Estimates from a network trained on simulations for real and hypothetical materials (not first-principles results).

compound	symmetry	case	method	remark	result
AgGaTe2	I-42d	Sb on Te's site, in the growth that favours it most	ML-r²SCAN+rVV10 with HSE06 band edges	further charges may be stable	defect formation energy E^f for a mid-gap Fermi level 0.54 eV
tetraarsenic tetraselenide (As4Se4)	P21/c	Cl substitutional on Se	ML-DD-RSH-CAM	further charges may be stable	trap level Et − Ev (0/+) 1.08 eV
tungsten/a-ZrO2, with 4.5 interfacial O atoms per nm²	-	-	ML-r2SCAN	a learned potential made the glass; this method failed a lab check	effective work function 4.18 eV
AuCuIn2Te2Se2	C2	-	ML-r²SCAN+rVV10	-	shear elastic modulus 16.1 GPa
Rh3In2Al	Cmmm	-	ML-r²SCAN+rVV10	-	ΔHf -0.71 eV/atom
Pm-3m TbMg(110) on P41212 TeO2(100)	-	-	ML-r²SCAN+rVV10 with HSE06 band edges	this method failed a lab check; 4f levels left out	n-SBH 1.22 eV
ordered MgTe0.75Se0.25	I-42m	temperature: 300	ML-r²SCAN+rVV10	-	isotope-pure κph at T = 300 K, averaged over directions (BTE, r2SCAN) 10.7 W m-1 K-1
MgMn4ZnCu4O12	P4212	-	ML-r²SCAN+U	-	electron effective mass m* 1.90 m₀
lanthanum yttrium oxide (100) (Pnma)/Cu3VS4(110) (P-43m) heterojunction	-	-	ML-r²SCAN+rVV10 with HSE06 band edges	-	valence band step from Cu3VS4 to LaYO3 -1.46 eV
Al2CoPd	P4/nmm	-	ML-r2SCAN	-	ΔHf -0.62 eV/atom
interface of β-Al1.25In0.5Ga0.25O3 with β-(AlxGa1−x)2O3 (x = 0.375) on β-Al0.5Ga1.5O3(−201)	-	-	an ML model of a dielectric-dependent hybrid+SOC	this method failed a lab check	conduction band step from β-Al1.25In0.5Ga0.25O3 to β-Al0.75Ga1.25O3 0.02 eV
CrTl2O6	P21/c	-	ML-r²SCAN+U	without LO-TO splitting	highest Γ-point phonon frequency 798 cm⁻¹
aluminum thiophosphate (AlPS4)	P-42c	300 K	ML-r²SCAN+rVV10	-	monoisotopic lattice thermal conductivity 4.7 W m-1 K-1
Sr12LuGa7O3	P63/mmc	-	ML-r2SCAN	-	predicted E_gap 0.00 eV
Rb2In2Te3	I213	-	ML-r²SCAN+rVV10	-	bulk modulus B0 14.6 GPa
ruthenium(11-20)–ML tin disulfide interface	-	-	ML-r²SCAN+rVV10	-	Wad (unrelaxed) 7.41 J m⁻²